Values estimated by a neural network for known or invented materials (not simulated directly)

Within ML-r2SCAN+rVV10, the AlB2-type YbSi₂ (10-11)/hexagonal MoSe₂ (0001) interface (remark: this method failed a lab check) is found to have a work per unit area to separate the interface into two free surfaces of 0.47 J/m². the orthorhombic MoO₃ (100)/hexagonal BeO (0001)A interface was studied in ML-r2SCAN+rVV10 (remark: this method failed a lab check), where its work per unit area to separate the interface into two free surfaces equals 0.72 J/m². Within ML-r2SCAN+rVV10, Pm-3m LaZn(110) on Fd-3m Si(111) (remark: this method failed a lab check) is found to have a work per unit area to separate the interface into two free surfaces of 2.67 J/m². the hexagonal V₂AlC (0001)/trigonal MgBr₂ (0001) interface was studied in ML-r2SCAN+rVV10 (remark: this method failed a lab check), where its work per unit area to separate the interface into two free surfaces equals 0.34 J/m². Within ML-r2SCAN+rVV10, Pm-3m YZn(110) on Fm-3m TaN(100) (remark: this method failed a lab check) is found to have a work per unit area to separate the interface into two free surfaces of 2.41 J/m². Within ML-r2SCAN+rVV10, the cubic TiW (100) [bcc (100)]/β-Mo₂N (001) interface (remark: this method failed a lab check) is found to have a work per unit area to separate the interface into two free surfaces of 5.33 J/m². the hexagonal GaN (10-10)/rhombohedral GeTe (11-20) interface was studied in ML-r2SCAN+rVV10 (remark: this method failed a lab check), where its work per unit area to separate the interface into two free surfaces equals 1.08 J/m². Within ML-r2SCAN+rVV10, the anti-PbCl2-type Cs₂S (101)/cubic Ge (111) interface (remark: this method failed a lab check) is found to have a work per unit area to separate the interface into two free surfaces of 0.72 J/m². the L10 MnPt (001)/hexagonal AlN (10-10) interface was studied in ML-r2SCAN+rVV10 (remark: this method failed a lab check), where its work per unit area to separate the interface into two free surfaces equals 2.51 J/m². Within ML-r2SCAN+rVV10, R-3c Cr2O3(01-12) on P3221 SiO2(10-10) (remark: this method failed a lab check) is found to have a work per unit area to separate the interface into two free surfaces of 3.79 J/m². the corundum-type Mg₄Nb₂O₉ (0001)/monoclinic LaNbO₄ (22-1) interface was studied in ML-r2SCAN+rVV10 (remark: this method failed a lab check), where its work per unit area to separate the interface into two free surfaces equals 1.41 J/m². Within ML-r2SCAN+rVV10, the bcc Nb (110)/cubic GeTe (100) interface (remark: this method failed a lab check) is found to have a work per unit area to separate the interface into two free surfaces of 2.69 J/m². Within ML-r2SCAN+rVV10, I41md NbP(001) on Fd-3m LaRu2(111) (remark: this method failed a lab check) is found to have a work per unit area to separate the interface into two free surfaces of 3.36 J/m². Within ML-r2SCAN+rVV10, the hexagonal Tm (0001)/orthorhombic Ca₃VN₃ (100) interface (remark: this method failed a lab check) is found to have a work per unit area to separate the interface into two free surfaces of 1.58 J/m². Within ML-r2SCAN+rVV10, the cubic TiIr₃ (100)/bcc W (110) interface (remark: this method failed a lab check) is found to have a work per unit area to separate the interface into two free surfaces of 6.42 J/m². Within ML-r2SCAN+rVV10, the cubic LiCl (100)/monoclinic MnPS₃ (001) interface (remark: this method failed a lab check) is found to have a work per unit area to separate the interface into two free surfaces of 0.22 J/m².